Surrogate-model predictions

formula & method & remark & W$_{sep}$ [J m-2] \\
\hline
ScTe(10-11)/Ti$_5$Se$_4$(110) interface & surrogate r2SCAN+rVV10 & - & 0.92 \\
I4/mcm CoSn2(110) on P21/c Pt5Se4(001) & surrogate r2SCAN+rVV10 & - & 1.23 \\
Fm-3m LuS(100) on P-6m2 ZrTe(11-20) & surrogate r2SCAN+rVV10 & - & 1.45 \\
F-43m CuBr(100) on P4/nmm ThOTe(001) & surrogate r2SCAN+rVV10 & - & 0.54 \\
Co$_2$FeAl(111)/RbBr(110) interface & surrogate r2SCAN+rVV10 & this method failed a lab check: work of separation & 0.46 \\
Er(10-11)/Mo$_5$Si$_3$(100) interface & surrogate r2SCAN+rVV10 & - & 3.51 \\
LuPO$_4$(110)/Ba$_3$V$_2$O$_8$(0001) interface & surrogate r2SCAN+rVV10 & - & 0.75 \\
NbAs(001)/Ag(110) interface & surrogate r2SCAN+rVV10 & - & 2.79 \\
P4/mmm TiAl(001) on P-3m1 Ag2F(01-11) & surrogate r2SCAN+rVV10 & - & 3.74 \\
TiRe(110)/body-centered cubic W(111) interface & surrogate r2SCAN+rVV10 & - & 5.11 \\
NdSb(100)/Ta$_2$C(0001) interface & surrogate r2SCAN+rVV10 & - & 2.45 \\
AgMg(110) on a TiSi(001) (FeB type) substrate & surrogate r2SCAN+rVV10 & this method has passed no lab check, and failed one on pairs that react & 1.9 \\
SrHg(110)/In$_6$S$_7$(100) interface & surrogate r2SCAN+rVV10 & this method failed a lab check: work of separation & 1.65 \\
K$_2$PtS$_2$(011)/Si(110) interface & surrogate r2SCAN+rVV10 & - & 0.39 \\
Co$_2$Al$_9$(001)/NdMg$_2$(100) interface & surrogate r2SCAN+rVV10 & - & 2.68 \\
C2/m CoGe(001) on P4/nmm LaSF(101) & surrogate r2SCAN+rVV10 & this method failed a lab check: work of separation & 1.64 \\
Cmce LaOS(110) on I4/mcm KN3(100) & surrogate r2SCAN+rVV10 & - & 0.74 \\
K(110)/BiAlO$_3$(11-20) interface & surrogate r2SCAN+rVV10 & this method failed a lab check: work of separation & 0.99 \\
Al(001) on BaSO4(100) (baryte structure) & surrogate r2SCAN+rVV10 & this method failed a lab check: a work of adhesion's change between two substrates & 0.52 \\
Ag(111)/Pd$_7$Se$_4$(100) interface & surrogate r2SCAN+rVV10 & - & 1.88 \\
Sn(100) on a S-ended Ti$_2$SC(0001) (211 MAX type) substrate & surrogate r2SCAN+rVV10 & this method has passed no lab check, and failed one on pairs that react & 1.09 \\
Nb$_5$Ge$_3$(110)/HfMo$_2$(100) interface & surrogate r2SCAN+rVV10 & - & 4.45 \\
I41md NbAs(101) on I4/mmm Pr2O2Te(103) & surrogate r2SCAN+rVV10 & this method failed a lab check: work of separation & 1.13 \\
MgMoN$_2$(0001)/Li$_2$Te(110) interface & surrogate r2SCAN+rVV10 & - & 0.96 \\